Machine-learning estimates, not calculations

When an YMg(110) (Pm-3m)/Ni2In3(01-11) (P-3m1) stack is calculated with ML-predicted r2SCAN+rVV10, the work per unit area to separate the interface into two free surfaces is 2.27 J/m2.
When P6/mmm YSi2(10-10) on P-6m2 MoC(10-10) is calculated with ML-predicted r2SCAN+rVV10, the work per unit area to separate the interface into two free surfaces is 3.52 J/m2.
When a CoGa3(100) (P42/mnm)/Sn(110) (I41/amd) stack is calculated with ML-predicted r2SCAN+rVV10, the work per unit area to separate the interface into two free surfaces is 1.57 J/m2.
When a ZrSi(001) (Cmcm)/V3Sn(100) (Pm-3n) stack is calculated with ML-predicted r2SCAN+rVV10, the work per unit area to separate the interface into two free surfaces is 3.79 J/m2.
We ran ML-predicted r2SCAN+rVV10 on Y(0001) on a PdCoO2(01−12) substrate (remark: this method has passed no lab check, and failed one on pairs that react) and found that its reversible work per unit area to separate the interface into two free surfaces is 3.94 J/m2.
We ran ML-predicted r2SCAN+rVV10 on a CsAu(100) (Pm-3m)/NaO(10-10) (P-62m) stack and found that its work per unit area to separate the interface into two free surfaces is 0.79 J/m2.
When a BeSiN2(100) (Pna21)/Ba3P2O8(0001) (R-3m) stack is calculated with ML-predicted r2SCAN+rVV10, the work per unit area to separate the interface into two free surfaces is 1.54 J/m2.
We ran ML-predicted r2SCAN+rVV10 on a ScAl3(111) (Pm-3m)/LiGa(111) (Fd-3m) stack and found that its work per unit area to separate the interface into two free surfaces is 1.14 J/m2.
When a SrCl2(111) (Fm-3m)/Sb2Te3(0001) (R-3m) stack is calculated with ML-predicted r2SCAN+rVV10, the work per unit area to separate the interface into two free surfaces is 0.19 J/m2.
We ran ML-predicted r2SCAN+rVV10 on a LaZn5(10-10) (P6/mmm)/NbC(100) (Fm-3m) stack and found that its work per unit area to separate the interface into two free surfaces is 1.78 J/m2.
We ran ML-predicted r2SCAN+rVV10 on I41/amd Sn(110) on I4/m Nb5Te4(110) and found that its work per unit area to separate the interface into two free surfaces is 0.82 J/m2.
We ran ML-predicted r2SCAN+rVV10 on a Lu(10-11) (P63/mmc)/Ta2C(0001) (P-3m1) stack and found that its work per unit area to separate the interface into two free surfaces is 3.58 J/m2.
We ran ML-predicted r2SCAN+rVV10 on a CrB(010) (Cmcm)/BeS(110) (F-43m) stack (remark: this method failed a lab check: work of separation) and found that its work per unit area to separate the interface into two free surfaces is 1.8 J/m2.
When Fm-3m ErSb(100) on Pnma Cr3C2(001) is calculated with ML-predicted r2SCAN+rVV10, the work per unit area to separate the interface into two free surfaces is 2.45 J/m2.
We ran ML-predicted r2SCAN+rVV10 on P6/mmm HfB2(0001) on P6/mmm LaZn5(0001) and found that its work per unit area to separate the interface into two free surfaces is 4.4 J/m2.
We ran ML-predicted r2SCAN+rVV10 on Pbcn Mo2C(010) on Pm-3m CoGa(110) and found that its work per unit area to separate the interface into two free surfaces is 3.71 J/m2.
When Pnma GdScO3(100) on Pnma CaSnO3(001) is calculated with ML-predicted r2SCAN+rVV10, the work per unit area to separate the interface into two free surfaces is 3.04 J/m2.
When an Au(111) (Fm-3m)/SrTiO3(100) (Pm-3m) stack is calculated with ML-predicted r2SCAN+rVV10 (remark: this method failed a lab check: work of separation), the work per unit area to separate the interface into two free surfaces is 0.88 J/m2.
We ran ML-predicted r2SCAN+rVV10 on an AuSn(10-11) (P63/mmc)/AgCd2GaS4(110) (Pmn21) stack (remark: this method failed a lab check: work of separation) and found that its work per unit area to separate the interface into two free surfaces is 0.73 J/m2.
We ran ML-predicted r2SCAN+rVV10 on a Pd4S(100) (P-421c)/In(110) (I4/mmm) stack and found that its work per unit area to separate the interface into two free surfaces is 3 J/m2.
When a MoP(10-10) (P-6m2)/Hf2N2S(01-11) (P-3m1) stack is calculated with ML-predicted r2SCAN+rVV10 (remark: this method failed a lab check: work of separation), the work per unit area to separate the interface into two free surfaces is 1.04 J/m2.
When a Lu2Sn2O7(110) (Fd-3m)/LiAlGe(110) (F-43m) stack is calculated with ML-predicted r2SCAN+rVV10, the work per unit area to separate the interface into two free surfaces is 1.42 J/m2.
We ran ML-predicted r2SCAN+rVV10 on a Nb3Si(100) (P42/n)/Tl(10-10) (P63/mmc) stack and found that its work per unit area to separate the interface into two free surfaces is 1.87 J/m2.
We ran ML-predicted r2SCAN+rVV10 on P4/mmm NbIr(100) on P4/mbm V3B2(100) and found that its work per unit area to separate the interface into two free surfaces is 5.77 J/m2.
We ran ML-predicted r2SCAN+rVV10 on Pnma Pt3Ge2(100) on P41212 TeO2(100) (remark: this method failed a lab check: work of separation) and found that its work per unit area to separate the interface into two free surfaces is 0.7 J/m2.
When a TiO2(101) (P42/mnm)/YFeO3(110) (Pnma) stack is calculated with ML-predicted r2SCAN+rVV10, the work per unit area to separate the interface into two free surfaces is 2.17 J/m2.
We ran ML-predicted r2SCAN+rVV10 on Pm-3m HoRh(110) on I4/mcm Co2B(101) and found that its work per unit area to separate the interface into two free surfaces is 3.78 J/m2.
We ran ML-predicted r2SCAN+rVV10 on Fe(110) on a PdCoO2(01−11) substrate (remark: this method has passed no lab check, and failed one on pairs that react) and found that its reversible work per unit area to separate the interface into two free surfaces is 3.17 J/m2.
We ran ML-predicted r2SCAN+rVV10 on Nb(110) on a ThO2(111) substrate (remark: this method failed a lab check: a work of adhesion's change between two substrates) and found that its reversible work per unit area to separate the interface into two free surfaces is 1.5 J/m2.
When P63/mcm Ta5N6(0001) on P42/nmc HfO2(100) is calculated with ML-predicted r2SCAN+rVV10 (remark: this method failed a lab check: work of separation), the work per unit area to separate the interface into two free surfaces is 2.43 J/m2.
We ran ML-predicted r2SCAN+rVV10 on P63/mmc Ti2AlN(0001) on Fm-3m BaF2(110) (remark: this method failed a lab check: work of separation) and found that its work per unit area to separate the interface into two free surfaces is 0.75 J/m2.
We ran ML-predicted r2SCAN+rVV10 on Pm-3m HoHg(110) on Fm-3m RbCl(110) (remark: this method failed a lab check: work of separation) and found that its work per unit area to separate the interface into two free surfaces is 0.62 J/m2.